Approximate values: calculated results with some random noise added.

The approximate HSE06 hybrid DFT data give the pairing energy for Al(Zn)^• + Cl(Se)^• ⇌ (Al(Zn)-Cl(Se))^•• (energy released on pairing) for Al on Zn's site next to Cl on Se's site in zinc-blende ZnSe (F-43m) as -0.5 eV.
The predicted pairing energy for neutral defects (energy released on pairing) for a N vacancy complexed with a substitutional Cd impurity at the Ga site in wurtzite gallium nitride (P6_3mc), using approximate HSE06 hybrid DFT, is about 4.62 eV.
In this work, the pairing energy for neutral defects (energy released on pairing) for a substitutional Sn impurity at the Zn site complexed with a substitutional Sn impurity at the Zn site in wurtzite zinc oxide (P6_3mc) at the approximate HSE06 hybrid DFT level is about 0.1 eV.
Based on approximate HSE06 hybrid DFT, the pairing energy for Bi(Si)^• + Cl(i)^• ⇌ (Bi(Si)-Cl(i))^•• (energy released on pairing) for interstitial Cl complexed with a substitutional Bi impurity in diamond cubic silicon (Fd-3m) (remark: Bi_Si–Cl_i(+2) is lower with its parts further apart) is estimated at -0.47 eV.
The entry for an Al vacancy complexed with a substitutional N impurity at the O site in rhombohedral perovskite LAO records the approximate r2SCAN meta-GGA double donor level (+2/+1) above E_v as 1.66 eV.
